{"compound": "tetragonal LiIn2AsS2", "space_group": "I-4m2, #119", "system": "temperature: 300 K", "method": "ML-r²SCAN+rVV10", "heat capacity at constant volume (C_v) [MJ/(m³ K)]": 1.54}
{"compound": "hexagonal NaNiF3", "space_group": "P6_3/mmc, #194", "method": "ML-r²SCAN+U", "average sound velocity [km s⁻¹]": 3.10}